A fitted model's guesses for real and hypothetical materials:

Compound, Method, Unrelaxed work of separation W_sep [J m-2]
monolayer WSSe (Se side down) on RhTe2, ML-r²SCAN+rVV10, 0.31
1L-α-In2Se3 (octahedral In down) on an Al(110) electrode, ML-r²SCAN+rVV10, 1.70
1L-GaSe on a ZrSiS electrode, ML-r²SCAN+rVV10, 0.27
1L-MoSSe (S side down) on a Ti2CCl2 electrode, ML-r²SCAN+rVV10, 0.30
monolayer PtS2 on Ti2CCl2, ML-r²SCAN+rVV10, 0.24
1L-PtSe2 on a Zn(10-10) electrode, ML-r²SCAN+rVV10, 0.50
1L-WS2 on a NbSe2 electrode, ML-r²SCAN+rVV10, 0.30
1L-Sb2Te3 on a RuAl(110) electrode, ML-r²SCAN+rVV10, 2.36
1L-MoSe2 on a TiSe2 electrode, ML-r²SCAN+rVV10, 0.28
1L-ZrS2 on a Rh(110) electrode, ML-r²SCAN+rVV10, 2.37
1L-InSe on a Ti(10-11) electrode, ML-r²SCAN+rVV10, 5.21
1L-SnSe2 on a PtTe electrode, ML-r²SCAN+rVV10, 0.31
1L-α-In2Se3 (octahedral In down) on an In(001) electrode, ML-r²SCAN+rVV10, 0.51
monolayer GaS on Ca2N, ML-r²SCAN+rVV10, 1.38
1L-SnSe on a Co(10-10) electrode, ML-r²SCAN+rVV10, 2.59
1L-Sb2Te3 on a ZrN(100) electrode, ML-r²SCAN+rVV10, 1.27
1L-PtTe2 on a W(110) electrode, ML-r²SCAN+rVV10, 1.98
monolayer SnO on Cu3Au(111), ML-r²SCAN+rVV10, 1.19
1L-MoSSe (S side down) on an AuAl2(111) electrode, ML-r²SCAN+rVV10, 0.76
1L-BiOBr on a Cu(100) electrode, ML-r²SCAN+rVV10, 0.50
1L-Sb2Te3 on a TiTe2 electrode, ML-r²SCAN+rVV10, 0.26
1L-GaTe on an In(101) electrode, ML-r²SCAN+rVV10, 0.34
1L-GaTe on a NiSi2(110) electrode, ML-r²SCAN+rVV10, 0.34
1L-SnO on a Pd(100) electrode, ML-r²SCAN+rVV10, 2.52